CsGd2AgSeS3 (Cmcm) by ML-r2SCAN+rVV10 => m*_DOS (electrons) 1.48 m₀
orthorhombic MnGdRbSe3 (Cmcm) by ML-r2SCAN+rVV10 => m*_DOS (electrons) 5.6 m₀
monoclinic NbCu2PO7 (Cm) by ML-r²SCAN => m*_DOS (electrons) 10.9 m₀
orthorhombic VSrO3I (Pnma) by ML-r²SCAN => m*_DOS (electrons) 7.0 m₀
K7Cu3O8 (P-1) by ML-r²SCAN => m*_DOS (electrons) 9.6 m₀
BaLaAgTe2Se (Cmcm) by ML-r2SCAN+rVV10 => m*_DOS (electrons) 0.64 m₀
orthorhombic EuP3O9 (C2221) by ML-r²SCAN => m*_DOS (electrons) 13.8 m₀
GeSc4Te7 (P-3m1) by ML-HSE06+SOC => m*_DOS (electrons) 1.17 m₀
cubic MoInOF2 (P23) by ML-r2SCAN+U => m*_DOS (electrons) 1.92 m₀
Ba2CaV2O8 (R-3m) by ML-r²SCAN => m*_DOS (electrons) 4.2 m₀
tetragonal Rh2S3 (I41/amd) by ML-r²SCAN => m*_DOS (electrons) 1.33 m₀
C8H9BSe (P21/c) by ML-r2SCAN+rVV10 => m*_DOS (electrons) 4.3 m₀
cubic IrNaRb2F6 (Fm-3m) by ML-r²SCAN => m*_DOS (electrons) 5.4 m₀
monoclinic SrRb4Ge3O9 (C2) by ML-r²SCAN => m*_DOS (electrons) 0.42 m₀
cubic TaRhSr2O6 (Fm-3m) by ML-r²SCAN => m*_DOS (electrons) 2.68 m₀
cubic Mn3ZnLi2O8 (P213) by ML-r2SCAN+U => m*_DOS (electrons) 2.40 m₀
triclinic Hf3Ti3H34C16O10 (P-1) by ML-r2SCAN+rVV10 => m*_DOS (electrons) 18.1 m₀
triclinic KSbS2O8 (P-1) by ML-r²SCAN => m*_DOS (electrons) 4.7 m₀
tetragonal TiAg2Na2S4 (I-42m) by ML-r2SCAN+rVV10 => m*_DOS (electrons) 3.7 m₀
TlSi2PS10 (P-1) by ML-r2SCAN+rVV10 => m*_DOS (electrons) 3.4 m₀
triclinic CuO2SeH2I (P-1) by ML-r2SCAN+rVV10 => m*_DOS (electrons) 2.53 m₀
BaMnF6 (P-43m) by ML-r2SCAN+U => m*_DOS (electrons) 8.0 m₀
orthorhombic CeNa4O4 (Cmcm) by ML-r²SCAN => m*_DOS (electrons) 21.9 m₀
Ce3Au3Sb4 (I-43d) by ML-r2SCAN+rVV10 => m*_DOS (electrons) 0.82 m₀